Estimates, from a fitted model

ML-estimated atomic volume [Å³]:
CrFeO4V, 10.57
ClCsH2O3S (No. 61), 17.77
Br8Ni7O18Sb10, 18.25
Si0.93Ge0.07, 20.3
BaEuH4Ni, 14.62
Ca2Cu2O2Se2Zn, 15.77
AuBr2C3Cs3O2, 28.1
Fe2O8W3, 11.21
AsHLiS3Tl, 21.4
AgO12P4Yb, 13.29
CoNi6As2, 11.70
Li5Ti2Si2IO13, 10.92
C2/c Bi2H10S2O13, 10.49
Si0.05Sn0.95S2, 22.9
Cl2Fe2OS2Sr2, 19.85
C14Ca18O40Rb, 12.75